Estimates, from a fitted model

Columns: ML-estimated static dielectric constant; ML-estimated Young's modulus [GPa]; ML-estimated coefficient of thermal conductivity [W/(m K)]; ML-estimated modulus of rigidity [gigapascals]
In1.97Ga0.03O3 = 11 180 9.4 65
CaHo2S4 = 14 80 2.12 33
Ca2BBrO3 = 7.9 71 3.28 28
Ta3As2Cl3O9 = 21 66 2.08 26
La2ZnPdO6 = 21 150 2.75 56
K8CeO6 = 11 54 2.02 21
Ca3Ti2O7 = 120 210 2.46 80
SrGeF6 (strontium hexafluorogermanate) = 6.9 48 2.54 20
ScOCl (scandium oxychloride) = 9 71 8.3 28
Ca4I6O = 8 26 0.79 10
BaZrSe3 [Pnma] = 60 68 0.87 28
Sr5Ta3.7Nb0.3O15 = 35 170 1.59 65
BeSmSiO4(OH) = 10 180 2.62 71
TbTiVO6 = 18 140 3.15 55
RbCoF2.82Cl0.18 = 6.3 80 2.47 33
SrSiTiO5 = 62 180 2.69 68
Ba2NbIn0.97Fe0.03La0.036O6.05 = 31 210 3.18 80
Eu2SnS5 = 17 69 1.41 27
LuZnAsO = 24 110 2.83 42
Co2V3BiSe11 = 20 51 1.40 20
K3LiGeSe4 = 8 22 0.77 9
Be0.1Mg0.9O = 10 300 15.3 120
CrNiS4 = 15 140 3.98 55
Ca6Yb3Ce3Nb4O25 = 27 180 2.32 67